# Values estimated by a neural network

At the ML-r2SCAN meta-GGA level, amorphous 46ZnO–34SnO₂–20MgO (mol%) (remark: a learned potential made the glass) shows an ε(0) of 13.6.
At the ML-r2SCAN meta-GGA level, Sr₃In(AlO₃)₃ (P1) shows an electronic part of the relative permittivity (εel) of 3.09.
At the ML-r2SCAN+rVV10 level, Ca₂SnO₄(101)/SiGe(110) (remark: this method failed a lab check) shows an interface separation energy of 1.57 J/m^2.
At the ML-r2SCAN meta-GGA level, a single gallium impurity atom in La (P6₃/mmc) shows an impurity solution energy relative to its pure element of -0.91 eV.
According to ML-r2SCAN meta-GGA, Au₉GaAl₂ (P4/mmm) has an enthalpy of formation of -0.13 eV/atom.
According to ML-r2SCAN meta-GGA, the (0001) surface plane of ThFe₈CoSi₂ (P6̄m2) has a work function Φ of 3.92 eV.
According to ML-r2SCAN meta-GGA, Au/Ca site exchange in CaAu (P3̄m1) (charge: 0) has an antisite pair formation energy (nearby sites) of 2.69 eV.
According to ML-r2SCAN meta-GGA, amorphous Fe₆₈B₁₅Zr₁₇ (remark: a learned potential made the glass) has a ΔEf of 0.00 eV/atom.